# Neural-network predictions for known or invented materials (not calculations)

Within ML-r2SCAN+rVV10, AgIn₂AsS₂ in #8 is found to have an E_form of -0.46 eV atom⁻¹.

OsBrCl6 in C2/c was studied in ML-r2SCAN+rVV10, where its E_form equals -0.54 eV atom⁻¹.

Within ML-r2SCAN+rVV10, Fm-3m KF(100) on P-3m1 TiS2(0001) (remark: this method failed a lab check) is found to have a work per unit area to separate the interface into two free surfaces of 0.23 J/m^2.

Within ML-r2SCAN+rVV10, P6/mmm VB2(10-11) on P42/mnm SnO2(100) (remark: this method failed a lab check) is found to have a work per unit area to separate the interface into two free surfaces of 1.96 J/m^2.